Surrogate-model predictions for materials that may not exist (not calculations)

We ran ML-HSE06 on orthorhombic NaCeZn2H8 [Pccn] and found that its predicted minimum direct band gap is 3.46 eV.